Machine-learning estimates, not calculations

hexagonal YCu5(11-21) grown on body-centered cubic Ta(110) / ML-r2SCAN+rVV10 / work of separation 3.59 J/m²
Au(001) bonded to ZrO2(001) (tetragonal zirconia type) / ML-r2SCAN+rVV10 (remark: this method failed a lab check: a work of adhesion's change between two substrates) / work of separation 0.64 J/m²
cubic antiperovskite K3OI(100) grown on cubic K2O(111) / ML-r2SCAN+rVV10 / work of separation 0.4 J/m²
trigonal HfTe2(0001) grown on L12 PaIr3(110) / ML-r2SCAN+rVV10 / work of separation 1.69 J/m²
tetragonal BiOBr(001) grown on tetragonal ZnGa2Se4(100) / ML-r2SCAN+rVV10 / work of separation 0.17 J/m²
cubic Ir(100) grown on orthorhombic CsPbBr3(010) / ML-r2SCAN+rVV10 (remark: this method failed a lab check: work of separation) / work of separation 1.25 J/m²
chalcopyrite MgGeP2(001) grown on orthorhombic BaZnF4(110) / ML-r2SCAN+rVV10 / work of separation 1.26 J/m²
TiAl3-type NbGa3(001) grown on TiO2(112) (I4_1/amd) / ML-r2SCAN+rVV10 (remark: this method failed a lab check: work of separation) / work of separation 1.43 J/m²
hexagonal Pm(0001) grown on orthorhombic CuSe2(101) / ML-r2SCAN+rVV10 / work of separation 3.49 J/m²
cubic HfB12(111) grown on cubic CeO2(111) / ML-r2SCAN+rVV10 (remark: this method failed a lab check: work of separation) / work of separation 2.26 J/m²
hexagonal Zr3Al3C5(0001) grown on tetragonal AlInAs2(100) [zincblende (110)] / ML-r2SCAN+rVV10 (remark: this method failed a lab check: work of separation) / work of separation 1.72 J/m²
cubic VH2(111) grown on cubic YZn(111) / ML-r2SCAN+rVV10 / work of separation 2.13 J/m²
Pnma MoO3(100) on I41/amd In2S3(001) / ML-r2SCAN+rVV10 / work of separation 0.36 J/m²
orthorhombic Ag3Sn(001) grown on trigonal MgI2(0001) / ML-r2SCAN+rVV10 (remark: this method failed a lab check: work of separation) / work of separation 0.25 J/m²
P6/mmm YGa2(11-20) on P63mc MgTe(11-20) / ML-r2SCAN+rVV10 (remark: this method failed a lab check: work of separation) / work of separation 0.88 J/m²
trigonal Sb2Te(0001) grown on hexagonal NbAu2(10-11) / ML-r2SCAN+rVV10 / work of separation 1.35 J/m²
trigonal SnS2(0001) grown on cubic ErAuSn(110) / ML-r2SCAN+rVV10 / work of separation 1.37 J/m²
P3221 SiO2(01-11) on F-43m AlP(111)A / ML-r2SCAN+rVV10 / work of separation 1.79 J/m²
Ti(0001) bonded to Sr-terminated orthorhombic perovskite-type SrSnO3(010) / ML-r2SCAN+rVV10 (remark: this method failed a lab check: a work of adhesion's change between two substrates) / work of separation 1.84 J/m²
orthorhombic MgTe2O5(001) grown on cubic CdS(110) / ML-r2SCAN+rVV10 / work of separation 0.42 J/m²
P63/mmc Nb2AlC(0001) on P63/mcm Nb5N6(0001) / ML-r2SCAN+rVV10 / work of separation 2.59 J/m²
Co(0001) bonded to zabuyelite-type Li2CO3(001) / ML-r2SCAN+rVV10 (remark: this method failed a lab check: a work of adhesion's change between two substrates) / work of separation 0.42 J/m²
antifluorite Na2O(111) grown on rhombohedral RbLuS2(0001) / ML-r2SCAN+rVV10 / work of separation 0.53 J/m²
cubic RuSi(110) grown on rhombohedral KLaTe2(10-14) / ML-r2SCAN+rVV10 / work of separation 0.9 J/m²